Within ML-DFT (r2SCAN), Ge3O8Sr2 (C2/m) is found to have a high-frequency relative permittivity of 3.4. Cd2Hg3Mg2Te7 (P1) was studied in ML-DFT (r2SCAN), where its high-frequency dielectric constant ε∞ (r2SCAN) equals 8.